Task: estimate the ML-r2SCAN with HSE06 band edges result for cobalt incorporated on the copper sublattice in Cu2Al2TeSe3 [C2] (remark: further charges may be stable).
Answer: transition level above valence band (+1/0) 0.9 eV

Task: estimate the ML-DD-RSH-CAM result for a sodium vacancy in NaI3O8 [P-4] (remark: further charges may be stable).
Answer: transition level above valence band (+1/0) 1.1 eV

Q: What does ML-r2SCAN with HSE06 band edges give for tellurium incorporated on the antimony sublattice in Sc6TaSbO14 [P-1] (remark: further charges may be stable)?
A: The transition level above valence band (+1/0) is 3.6 eV.

Task: estimate the ML-HSE result for interstitial Li in Li2MnO2 [Immm] (remark: further charges may be stable).
Answer: transition level above valence band (+1/0) 3.6 eV

Q: What does ML-HSE give for strontium incorporated on the silver sublattice in spinel AgIn5S8 (remark: further charges may be stable)?
A: The transition level above valence band (+1/0) is 0.9 eV.

Q: What does ML-HSE give for Fe on Cu's site in Cu3In2GaSe6 [C2] (remark: further charges may be stable)?
A: The transition level above valence band (+1/0) is 0.9 eV.

Q: What does ML-r2SCAN with HSE06 band edges give for aluminum incorporated on the zinc sublattice in ZnBeGe2N4 [I-4] (remark: further charges may be stable)?
A: The transition level above valence band (+1/0) is 3.8 eV.

Q: What does ML-r2SCAN with HSE06 band edges give for silicon incorporated on the boron sublattice in YWB4 [Pbam] (remark: further charges may be stable)?
A: The transition level above valence band (+1/0) is 0.4 eV.

Task: estimate the ML-DD-RSH-CAM result for interstitial hydrogen in AgInS2 [I-42d] (remark: further charges may be stable).
Answer: transition level above valence band (+1/0) 1.9 eV

Q: What does ML-r2SCAN with HSE06 band edges give for phosphorus incorporated on the silicon sublattice in Cu2CaSiSe2S2 [P-1] (remark: further charges may be stable)?
A: The transition level above valence band (+1/0) is 1.3 eV.

Task: estimate the ML-DD-RSH-CAM result for a nitrogen vacancy in Hf2N2S [P6_3/mmc] (remark: further charges may be stable).
Answer: transition level above valence band (+1/0) 1.8 eV

Q: What does ML-HSE give for bromine incorporated on the sulfur sublattice in P4S9 [P2_1/c] (remark: further charges may be stable)?
A: The transition level above valence band (+1/0) is 1.7 eV.

Q: What does ML-r2SCAN with HSE06 band edges give for chromium incorporated on the zinc sublattice in BeZnSi2P4 [I-4] (remark: further charges may be stable)?
A: The transition level above valence band (+1/0) is 0.7 eV.

Task: estimate the ML-r2SCAN with HSE06 band edges result for sulfur incorporated on the oxygen sublattice in SrO2 [Pnma] (remark: further charges may be stable).
Answer: transition level above valence band (+1/0) 0.9 eV

Q: What does ML-r2SCAN+rVV10 with HSE06 band edges give for bismuth incorporated on the nitrogen sublattice in ThMg2UC2N2 [P3m1] (remark: further charges may be stable)?
A: The transition level above valence band (+1/0) is 0.6 eV.

Q: What does ML-r2SCAN with HSE06 band edges give for selenium incorporated on the arsenic sublattice in MgAs2 [I4_122] (remark: further charges may be stable)?
A: The transition level above valence band (+1/0) is 1.3 eV.

Task: estimate the ML-r2SCAN+rVV10 with HSE06 band edges result for scandium incorporated on the gallium sublattice in ZnGaPS [P4mm] (remark: further charges may be stable).
Answer: transition level above valence band (+1/0) 0.0 eV

Q: What does ML-r2SCAN+rVV10 with HSE06 band edges give for tellurium incorporated on the antimony sublattice in Al3In5Ga2Sb10 [Imm2] (remark: further charges may be stable)?
A: The transition level above valence band (+1/0) is 0.9 eV.

Q: What does ML-HSE give for lanthanum incorporated on the oxygen sublattice in YScO2(O2) [Cm] (remark: further charges may be stable)?
A: The transition level above valence band (+1/0) is 3.0 eV.

Q: What does ML-r2SCAN with HSE06 band edges give for aluminum incorporated on the magnesium sublattice in Mg2VN3 [Cmc2_1] (remark: further charges may be stable)?
A: The transition level above valence band (+1/0) is 2.6 eV.

Q: What does ML-HSE give for Cr on Sn's site in ZnSnO3 [R3c] (remark: further charges may be stable)?
A: The transition level above valence band (+1/0) is 1.0 eV.

Q: What does ML-r2SCAN+rVV10 with HSE06 band edges give for carbon incorporated on the antimony sublattice in AlSb [P2_1/c] (remark: further charges may be stable)?
A: The transition level above valence band (+1/0) is 0.0 eV.

Q: What does ML-HSE give for Er on Ag's site in Ag3AuSeS [I213] (remark: further charges may be stable; 4f levels left out)?
A: The transition level above valence band (+1/0) is 1.0 eV.

Task: estimate the ML-r2SCAN+rVV10 with HSE06 band edges result for nitrogen incorporated on the selenium sublattice in GeAsSe [Pnna] (remark: further charges may be stable).
Answer: transition level above valence band (+1/0) 0.5 eV

Task: estimate the ML-DD-RSH-CAM result for phosphorus incorporated on the sulfur sublattice in Cs2LiMnS4 [Fddd] (remark: further charges may be stable).
Answer: transition level above valence band (+1/0) 1.2 eV

Task: estimate the ML-HSE result for zirconium incorporated on the sulfur sublattice in AgAlGeS4 [I-4] (remark: further charges may be stable).
Answer: transition level above valence band (+1/0) 1.7 eV

Q: What does ML-r2SCAN+rVV10 with HSE06 band edges give for fluorine incorporated on the selenium sublattice in AgGaP2Se6 [P-31c] (remark: further charges may be stable)?
A: The transition level above valence band (+1/0) is 0.7 eV.

Task: estimate the ML-HSE result for niobium incorporated on the titanium sublattice in SrTiSiO5 [C2/c] (remark: further charges may be stable).
Answer: transition level above valence band (+1/0) 3.8 eV

Q: What does ML-HSE give for interstitial lithium in CuSn2O5 [I4/mcm] (remark: further charges may be stable)?
A: The transition level above valence band (+1/0) is 2.5 eV.

Task: estimate the ML-HSE result for strontium incorporated on the silver sublattice in CsAgTe2 [C2/m] (remark: further charges may be stable).
Answer: transition level above valence band (+1/0) 0.8 eV

Q: What does ML-HSE give for Cl on O's site in HgCd2O3 [R-3m] (remark: further charges may be stable)?
A: The transition level above valence band (+1/0) is 1.3 eV.

Q: What does ML-HSE give for phosphorus incorporated on the silicon sublattice in Cs4SiTe4 [P-43n] (remark: further charges may be stable)?
A: The transition level above valence band (+1/0) is 1.4 eV.